Estimates for ideal, clean interfaces

Formula & Method & Remark & W_sep [J/m²] \\
\hline
hexagonal ruthenium (10-11)/fcc nickel (111) interface & ML-r2SCAN+rVV10 & - & 5.06 \\
tetragonal Ba2Nb5O9 (001)/cubic sodium bromide (100) interface & ML-r2SCAN+rVV10 & this method failed a lab check: work of separation & 0.95 \\
Pm-3m Na3OCl(110) on R-3c LaAlO3(10-14) & ML-r2SCAN+rVV10 & - & 0.94 \\
cubic praseodymium hexaboride (111)/MAX-phase Zr2InN (0001) interface & ML-r2SCAN+rVV10 & - & 3.61 \\
P21/c MoO2(10-1) on F-43m ZrCoBi(110) & ML-r2SCAN+rVV10 & this method failed a lab check: work of separation & 2.05 \\
rhombohedral calcium carbonate (0001)/antifluorite potassium telluride (111) interface & ML-r2SCAN+rVV10 & - & 0.34 \\
C2/m TiO(001) on I4/mcm Mo5Ge3(101) & ML-r2SCAN+rVV10 & - & 2.71 \\
rhombohedral trinickel diselenide (10-11)/cubic strontium telluride (100) interface & ML-r2SCAN+rVV10 & this method failed a lab check: work of separation & 0.49 \\